Estimated by a model fitted to DFT

diamond cubic Si (space group Fd-3m), interstitial Cr next to interstitial F / ML-HSE06 / binding energy (positive if they attract) (Fermi level at the conduction band's bottom) 1.05 eV
wurtzite GaN (space group P63mc), Cu on Ga's site next to P on N's site / estimated HSE06 / binding energy (positive if they attract) (Cu_Ga(0) + P_N(+1) + 3 h⁺ → Cu_Ga–P_N(+4)) 2.59 eV